Estimated by a model fitted to DFT

According to ML-predicted r2SCAN+rVV10, ThP(100) [Fm-3m] deposited on MgSb2O6(001) [P4_2/mnm] (remark: this method failed a lab check: work of separation) has a work of separation (WoS) of 3.45 J/m². According to ML-predicted r2SCAN+rVV10, YPd3(110) [Pm-3m] deposited on Co2FeAl(110) [Fm-3m] has a work of separation (WoS) of 3.8 J/m². According to ML-predicted r2SCAN+rVV10, RuAl(110) [Pm-3m] deposited on MnAl(201) [P4/mmm] has a work of separation (WoS) of 3.51 J/m². At the ML-predicted r2SCAN+rVV10 level, NbRu(101) [P4/mmm] deposited on La(0001) [P6_3/mmc] shows a work of separation (WoS) of 3.09 J/m². According to ML-predicted r2SCAN+rVV10, Au(111) on S-ended Ti2SC(0001) (211 MAX structure) (remark: this method has passed no lab check, and failed one on pairs that react) has an interfacial cleavage energy of 0.97 J/m². According to ML-predicted r2SCAN+rVV10, Tc(10-11) [P6_3/mmc] deposited on YSe(100) [Fm-3m] has a work of separation (WoS) of 2.27 J/m². According to ML-predicted r2SCAN+rVV10, Ti2AlC(0001) [P6_3/mmc] deposited on YPt3(100) [Pm-3m] has a work of separation (WoS) of 5.62 J/m². According to ML-predicted r2SCAN+rVV10, Li(100) [Im-3m] deposited on BaZnF4(010) [Cmc2_1] (remark: this method failed a lab check: work of separation) has a work of separation (WoS) of 0.66 J/m². According to ML-predicted r2SCAN+rVV10, F-43m LuNiSb(110) on Fm-3m Li2Se(110) has a work of separation (WoS) of 1.27 J/m². At the ML-predicted r2SCAN+rVV10 level, LiTaO3(11-20) [R3c] deposited on LaAlO3(11-20) [R-3c] shows a work of separation (WoS) of 3.38 J/m². According to ML-predicted r2SCAN+rVV10, NdZn(110) [Pm-3m] deposited on Pd4Se(100) [P-42_1c] has a work of separation (WoS) of 3.63 J/m². At the ML-predicted r2SCAN+rVV10 level, R-3m Ba3P2O8(0001) on Pnma SrZnO2(001) shows a work of separation (WoS) of 0.63 J/m². At the ML-predicted r2SCAN+rVV10 level, V3Ge(100) [Pm-3n] deposited on BaNb4O6(001) [P4/mmm] shows a work of separation (WoS) of 2.12 J/m². According to ML-predicted r2SCAN+rVV10, FeSi(110) [P2_13] deposited on AgAlTe2(101) [I-42d] has a work of separation (WoS) of 1.42 J/m². According to ML-predicted r2SCAN+rVV10, NbRu(111) [P4/mmm] deposited on GeO2(101) [P4_2/mnm] (remark: this method failed a lab check: work of separation) has a work of separation (WoS) of 3.2 J/m². At the ML-predicted r2SCAN+rVV10 level, BaHfN2(001) [P4/nmm] deposited on LiF(100) [Fm-3m] shows a work of separation (WoS) of 0.52 J/m². According to ML-predicted r2SCAN+rVV10, CuTe(001) [Pmmn] deposited on NbC(100) [Fm-3m] has a work of separation (WoS) of 0.79 J/m². At the ML-predicted r2SCAN+rVV10 level, SnSe2(0001) [P-3m1] deposited on AgGaSe2(110) [I-42d] shows a work of separation (WoS) of 0.21 J/m². According to ML-predicted r2SCAN+rVV10, R-3m NaYS2(10-14) on P21/c ZrO2(111) has a work of separation (WoS) of 0.84 J/m². At the ML-predicted r2SCAN+rVV10 level, Imm2 Cu2GeTe3(101) on Fm-3m Cs2ZrCl6(111) (remark: this method failed a lab check: work of separation) shows a work of separation (WoS) of 0.27 J/m². According to ML-predicted r2SCAN+rVV10, Al3Sc(111) deposited on anti-anatase-structured Mo2N(101) (remark: this method has passed no lab check, and failed one on pairs that react) has an interfacial cleavage energy of 3.22 J/m². According to ML-predicted r2SCAN+rVV10, P63/mmc Co(0001) on P213 CoSi(110) has a work of separation (WoS) of 3.7 J/m². According to ML-predicted r2SCAN+rVV10, Nb3B2(100) [P4/mbm] deposited on BaPdS2(110) [Cmcm] (remark: this method failed a lab check: work of separation) has a work of separation (WoS) of 2.37 J/m². At the ML-predicted r2SCAN+rVV10 level, P63/mmc Nb4AlC3(0001) on I4/mcm CsN3(100) (remark: this method failed a lab check: work of separation) shows a work of separation (WoS) of 1.03 J/m².